Estimates, from a fitted model

Columns: ML-estimated second-order elastic constant C44 [GPa]; ML-estimated volume modulus [GPa]; ML-estimated thermal conductivity [W/(m K)]
CeCu5Ir 44, 130, 24.2
Ti0.65Fe2.35 90, 160, 20.5
In0.9NiSn0.1 49, 110, 41.9
TmCu2B2C 51, 160, 19.3
F 1.7, 4.0, 2.33
Na6Al3Sb2As3S18 14, 22, 0.92
GdO2 72, 160, 5.3
MnV11CrNi4 80, 200, 6.9